Surrogate-model predictions

* orthorhombic Hf3AlN(010) deposited on orthorhombic Ca2SnO4(010): estimated r2SCAN+rVV10 (remark: this method failed a lab check: work of separation) work of interfacial separation 4.42 J/m^2
* Pm-3m NiAl(110) on I4/mcm W5Si3(110): estimated r2SCAN+rVV10 work of interfacial separation 3.7 J/m^2
* monoclinic InNbO4(010) deposited on tetragonal LaCuOSe(101): estimated r2SCAN+rVV10 work of interfacial separation 0.76 J/m^2
* Fm-3m ZrO2(111) on P-3m1 Ge2As2Te5(0001): estimated r2SCAN+rVV10 work of interfacial separation 0.3 J/m^2